ML-r²SCAN predicts that Pd4PtAu5 [P-1, no. 2] has a plasma frequency of 5.3 eV.

ML-r²SCAN gives Ra2Te(2 1 0) [Pnma, no. 62] a work function of 2.2 eV.

ML-r²SCAN predicts that the (001) surface of Sr2GaGe6 [C2/m] has a surface energy of 0.7 J/m².

ML-r2SCAN+rVV10 predicts that YSb(100) on InGaP2(100) [zincblende (110)] (remark: this method failed a lab check) has a work of separation of 0.7 J/m².

ML-HSE06 predicts that Li3CuF6(0 0 1) [P21/c, no. 14] (from the bulk band edges) has an ionization potential of 9.8 eV.

ML-r2SCAN+rVV10 gives Ba2Nb5O9(001) on Cu2O(110) (remark: this method failed a lab check) a work of separation of 1.8 J/m².

ML-r2SCAN and r2SCAN+rVV10 gives Mg3ZnIn8S16 [P-4m2, no. 115] a static permittivity of 11.

ML-r²SCAN predicts that BaCa6Mg2(1 0 0) [P4/mmm, no. 123] has a work function of 2.8 eV.

ML-RPBE predicts that La3ZnO(0 0 1) [Imma, no. 74] has an adsorption energy of N by RPBE of -1.8 eV.

ML-r2SCAN+D4 gives Dy2OTe2 [P4/nmm, no. 129] an energy of formation of -2.5 eV per atom.

ML-r²SCAN predicts that In3Ga8N11 [Aem2, no. 39] (remark: without LO-TO splitting) has a top optical phonon of 721 cm⁻¹.

ML-r2SCAN+rVV10 predicts that C5H8N2O2 [Pnma, no. 62] has a hole mass of 6 m_e.

ML-r²SCAN gives a neutral Si vacancy in MnRuSi2 [P4/mmm] (Si-rich) a defect formation energy of 0.7 eV.

ML-r²SCAN predicts that the (100) surface of BaMgAsF [P4/nmm] has an ionization potential of 3.9 eV.

ML-r²SCAN predicts that TiNb4Ir5 [P4/mmm, no. 123] has a plasma frequency of 6.7 eV.

ML-r²SCAN predicts that amorphous iron-niobium-silicon-boron (47 at.% Fe, 21 at.% Nb, 17 at.% Si and 15 at.% B) (remark: a learned potential made the glass) has a density of 7.1 g/cm³.

an ML model of a dielectric-dependent hybrid + spin-orbit coupling predicts that NaSbO3/PbHf0.25Ti0.75O3 on LaScO3(001) (remark: this method failed a lab check) has an electron barrier from the first layer into the second of 1.3 eV.

ML-r2SCAN+rVV10 with HSE06 band edges predicts that LiC(112) grown on SnF3(111) has a valence offset (film less substrate) of 0.4 eV.

ML-r²SCAN predicts that B5CN4(2 1 0) [I-4, no. 82] has a surface energy of 2.8 J/m².

ML-r²SCAN gives MgNi3H8 [Pm-3m, no. 221] a bulk modulus of 116 GPa.

ML-r²SCAN gives TmGd2O4I [P-1, no. 2] (at a temperature of 300 K) an isotopically pure lattice thermal conductivity of 4 W/(m K).

ML-HSE06 predicts that AgInSe2 [P-4m2, no. 115] has a predicted band gap of 0.7 eV.

ML-r²SCAN predicts that ZrBe7P3N11O8 [C222] has a static permittivity of 8.

ML-r2SCAN+rVV10 with HSE06 band edges predicts that ML GeSe on a Re(0001) electrode (remark: this method failed a lab check) has an electron barrier of 0.9 eV.

ML-PBE0 predicts that TmYO3 [P-62c, no. 190] has a static permittivity of 14.

ML-r2SCAN+rVV10 gives Cd4BiAs2 [I-42d, no. 122] a plasma frequency of 2.8 eV.

an ML model of a dielectric-dependent hybrid + spin-orbit coupling predicts that β-Al0.25Ga1.75O3/β-Ga2O3 on β-In0.25Ga1.75O3(010) (remark: this method failed a lab check) has a hole barrier from the first layer into the second of 0.0 eV.

ML-HSE06 + spin-orbit coupling gives the InxAl1−xN (x = 0.25)/AlxGa1−xN (x = 0.25) heterojunction (substrate: AlN(0001)) (remark: this method failed a lab check) a hole barrier from the first layer into the second of 0.1 eV.

ML-r²SCAN gives melt-quenched amorphous Mg-Ti-La-Hf-O (cation ratio Mg:Ti:La:Hf = 49:22:17:12) (remark: a learned potential made the glass) a static dielectric constant of 18.

ML-r²SCAN predicts that Pt5B2 [C2/m, no. 12] has a plasma frequency of 5.4 eV.

ML-r²SCAN predicts that Ti3NbC3 [Cmcm] has a resistivity at 300 K of 42 μΩ cm.

ML-r2SCAN+rVV10 gives ZrRuOsSn [F-43m, no. 216] (remark: without LO-TO splitting) a top optical phonon of 218 cm⁻¹.